Machine-learning estimates, not calculations

formula  space group  system  method  remark  result
diamond cubic Si  -  P on Si's site next to interstitial Mn  ML-HSE06  shallow levels aren't counted  transition level above valence band (+1/0) 0.87 eV
wurtzite GaN  P63mc  complex of hafnium substituting for gallium and a gallium vacancy  ML-estimated HSE06  shallow levels aren't counted  -1/-2 charge-state transition energy above the VBM 1.83 eV
polar orthorhombic HfO2  -  nearest-neighbor pair of an extra, interstitial K atom and substitutional Lu on the Hf sublattice  ML-HSE06  shallow levels aren't counted  (0/-2) level measured from the valence band maximum 5.76 eV
bixbyite In2O3  -  first-neighbour pair formed by one N atom in place of a host O atom and one P atom in place of a host In atom  ML-HSE06  shallow levels aren't counted  ε(+5/+4) referenced to the valence band edge 0.9 eV
cubic BN  -  nearest-neighbour configuration of the Hf_B substitutional defect and N at a site normally held by B  ML-predicted HSE06  shallow levels aren't counted  (+2/+1) level measured from the valence band maximum 1.58 eV
β-Ga2O3  C2/m  complex of a F_i interstitial and an O_i interstitial  ML-HSE06  shallow levels aren't counted  ε(-1/-3) above the valence band maximum 3.53 eV
ZnTe  F-43m  Be_Zn-W_Zn pair  ML-estimated HSE06  shallow levels aren't counted  transition level above valence band (+2/+1) 0.53 eV
cuprite Cu2O  -  Si substituting for Cu adjacent to the Ge_Cu substitutional defect  surrogate HSE06  shallow levels aren't counted  transition level above valence band (+2/+1) 0.95 eV
HfZrO4  Pc  B on Hf's site next to Si on Hf's site, an ordered alloy  ML-HSE06  shallow levels aren't counted  +3/+2 thermodynamic level (from VBM) 0.43 eV
zinc-blende ZnSe  F-43m  single Zn interstitial and substitutional Ca on the Zn site on neighbouring sites  ML-predicted HSE06  shallow levels aren't counted  +2/0 level, VBM-referenced 2.07 eV
zinc-blende BAs  -  first-neighbour pair formed by H at an interstitial site and N at an interstitial site  ML-predicted HSE06  shallow levels aren't counted  ε(0/-1) − E_V 1.81 eV
diamond (C)  -  As on C's site next to interstitial Na  ML-HSE06  shallow levels aren't counted  +1/0 level, VBM-referenced 4.05 eV